Mg2P2O7 [P2_1/c] | ML-r²SCAN | valence-band separation E_v1 − E_v2: 0.02 eV